Estimates, from a fitted model

Columns: ML-estimated forbidden gap [eV]; ML-estimated formation enthalpy [eV/atom]
sodium yttrium gallium selenide (NaYGa4Se8) is 2.5, -1.08
P0.98V0.02O is 3.0, -1.69
SmTlSe2 is 1.5, -1.52
TmV0.96Cr0.04O4 is 3.5, -3.16
potassium silver arsenide (KAg2As) is 0.9, -0.23
Rb0.6Cs0.4NdS2 is 3.6, -2.10
hexagonal aluminum gallium nitride (Al0.8Ga0.2N) (space group P63mc, no. 186) is 5.3, -1.47
Nd1.5Al0.5O3 is 5.5, -3.70
Rb2Sn(PSe3)2 is 2.0, -0.64
LaAgHfTe4 is 0.54, -1.08
cadmium mercury telluride (Cd0.94Hg0.06Te) is 1.2, -0.49
rubidium iron oxide (Rb6Fe2O5) is 2.0, -1.50
Eu2ZnSn2S6O (space group P-421m) is 2.0, -1.45
Na2Ga2SiS6 is 3.6, -1.11
cubic AgBiSe1.08Co0.12S0.4Te0.4 (space group Fm-3m, no. 225) is 0.49, -0.25
Sr2Pt2S6 (space group P21/c) is 1.3, -1.10
Sb2Se0.46S2.54 is 1.5, -0.28
Li4CaN2 is 2.2, -0.56
Sn2SbS1.65Se0.35I3 is 1.6, -0.40
RbSnAs0.9Sm0.1S5 is 2.2, -0.67
Cu1.93Cd0.98Si1.03Se3.68Te0.32 is 1.8, -0.46
Sr2Nd2GeO7 is 4.8, -3.22
magnesium phosphide (MgP) is 1.4, -0.68
cesium zirconium silver sulfide (CsZrAgS3) is 1.8, -1.39
AlBr0.1Cl2.9 is 6.6, -1.81
Cs2AgBiI0.5Br5.5 is 2.2, -1.23
zinc cadmium arsenide (Zn0.6Cd0.4As4) is 0.9, -0.09
Ba3N2 is 0.8, -0.67
europium barium gallium selenide (Eu0.7Ba0.3Ga2Se4) is 2.3, -1.26
monoclinic As3CoGe3 (space group Cm, no. 8) is 0.50, -0.15
CuMn(GeO3)2 is 2.6, -1.76
strontium lutetium sulfide (SrLu2S4) is 3.0, -2.36